Estimates, from a fitted model

# ML-estimated average atomic volume [Å³ per atom]; ML-estimated enthalpy of formation [eV/atom]; ML-estimated Debye temperature Θ_D [K]; ML-estimated room-temperature thermal conductivity [W/(m K)]
Gd₅Pt₃, 24.4, -1.00, 165, 4.9
Li₀.₂Cu₁.₈WSe₄, 24.0, -0.40, 177, 3.0
BaB2Se4, 24.1, -0.88, 199, 1.5
KSbAs₂Se₆, 28.0, -0.38, 155, 0.66
CaTaH₄O₅F (P1̄), 10.07, -2.23, 387, 1.2
ordered Rb₀.₅Na₀.₅F, 17.37, -2.92, 312, 2.3
Bi₃SbSe₄F₆, 21.1, -1.44, 183, 0.71
Y₂Ni, 24.2, -0.31, 229, 2.7
CrSbSe₂.₈S₀.₂, 22.7, -0.50, 218, 1.0
Sr₁₃Si₆Sn₈As₂₂, 26.8, -0.73, 247, 1.2
Ca₅Y₂Fe₂IrClO₁₃, 13.39, -2.75, 409, 2.9
Mg₃Se₁₀H₄Sb₂, 23.1, -0.51, 185, 1.1
Ta₂Pd₃S₈, 20.0, -0.76, 213, 4.2
NaSr₂Cr₂F₁₁ (I4/mmm), 13.75, -3.48, 371, 1.4
HfH₂CCl₃O₃, 16.62, -1.69, 216, 1.5
InPt, 19.33, -0.55, 234, 44
Na₃Mn₈O₆, 12.59, -1.50, 401, 4.8
MnInCr₄S₈, 18.67, -0.91, 332, 2.7
CsNdS₂O₈, 14.99, -2.36, 302, 1.6
NaTbW2O8, 12.69, -2.68, 329, 2.6
CaH12C4N2O6, 8.82, -0.88, 376, 2.0
Mn2VO3(TaO4), 12.62, -2.54, 388, 2.5
NbSe(AsSe₄), 25.4, -0.45, 186, 1.3
Cs₃H₄O₂Cl₂, 22.0, -1.53, 150, 0.76
Hg₄As₂F₃, 20.2, -0.92, 153, 1.2
CuYZn, 19.03, -0.35, 277, 20
Al₁₀Zn₂S₁₇, 18.01, -1.32, 454, 2.7
Ag₂Cl₁₂Cs₂RbRh, 28.7, -1.21, 143, 0.50
Rb₂SmNb₂ClO₇, 17.24, -2.93, 324, 1.2
Ce₃Zr₂Zn₂N₃ (I4/mmm), 17.96, -1.28, 329, 3.1
Ba₂CdSbN, 29.4, -0.78, 189, 1.2
NaRbSe, 30.8, -1.29, 203, 1.3